Rough figures, taken from calculations and perturbed at random

approximate HSE06 run on α-quartz SiO2, one Hf atom in place of a host Si atom paired with the Sn-on-Si substitution at nearest-neighbour distance (remark: the host may rearrange around Hf_Si–Sn_Si(-1)) finished: ε(0/-1) referenced to the valence band edge = 6.15 eV
approximate HSE06 run on polar orthorhombic HfO2, complex of a Sc_Hf substitution and scandium at a hafnium site finished: binding energy of the -2 complex = -0.36 eV
approximate HSE06 run on 4H-carborundum, Si-site vanadium complexed with C-site F (remark: F_C–vanadium_Si(+4) may not be converged) finished: association energy ((F_C–vanadium_Si)•••• formed from F_C••• + vanadium_Si•, positive means attraction) = -0.24 eV